# Learned estimates of DFT results (not simulated directly)

amorphous Si0.55Ca0.45O1.393N0.105 / ML-r2SCAN with HSE06's shift (remark: a learned potential made the glass; this method failed a lab check) / estimated optical band gap E_g from the Tauc plot 5.91 eV
amorphous Hf54Y39Fe7 oxide / ML-r2SCAN with HSE06's shift (remark: a learned potential made the glass; this method failed a lab check) / estimated optical band gap E_g from the Tauc plot 4.74 eV
amorphous Al0.56B0.44O0.191N0.872 / ML-r2SCAN with HSE06's shift (remark: a learned potential made the glass; this method failed a lab check) / estimated optical band gap E_g from the Tauc plot 4.33 eV
amorphous Hf0.56Sc0.44O0.455N0.883 / ML-r2SCAN with HSE06's shift (remark: a learned potential made the glass; this method failed a lab check) / estimated optical band gap E_g from the Tauc plot 3.00 eV
amorphous La0.55Hf0.45O1.298N0.285 / ML-r2SCAN with HSE06's shift (remark: a learned potential made the glass; this method failed a lab check) / estimated optical band gap E_g from the Tauc plot 3.76 eV
amorphous Si0.43Y0.32Mg0.13Al0.12O1.2N0.3 / ML-r2SCAN with HSE06's shift (remark: a learned potential made the glass; this method failed a lab check) / estimated optical band gap E_g from the Tauc plot 4.99 eV
amorphous Si0.77Ba0.23O1.377N0.262 / ML-r2SCAN with HSE06's shift (remark: a learned potential made the glass; this method failed a lab check) / estimated optical band gap E_g from the Tauc plot 5.51 eV
amorphous 52.8Al2O3–35.8Lu2O3–11.3PbO (mol%) / ML-r2SCAN with HSE06's shift (remark: a learned potential made the glass; this method failed a lab check) / estimated optical band gap E_g from the Tauc plot 4.60 eV
amorphous Ge43As12Te21Se24 / ML-r2SCAN with HSE06's shift (remark: a learned potential made the glass; this method failed a lab check) / estimated optical band gap E_g from the Tauc plot 0.59 eV
amorphous WO2.531N0.313 / ML-r2SCAN with HSE06's shift (remark: a learned potential made the glass; this method failed a lab check) / estimated optical band gap E_g from the Tauc plot 3.60 eV
amorphous 47.1La2O3–36.8SiO2–16.2HfO2 (mol%) / ML-r2SCAN with HSE06's shift (remark: a learned potential made the glass; this method failed a lab check) / estimated optical band gap E_g from the Tauc plot 5.60 eV
amorphous 75.4Ta2O5–24.6TiO2 (mol%) / ML-r2SCAN with HSE06's shift (remark: a learned potential made the glass; this method failed a lab check) / estimated optical band gap E_g from the Tauc plot 4.49 eV